{"compound": "magnesium selenate", "space_group": "Cmcm", "system": "point defect Cr_Mg", "method": "ML-r2SCAN with HSE06 band edges", "remark": "further charges may be stable", "transition level above valence band (0/-1) [eV]": 4.49}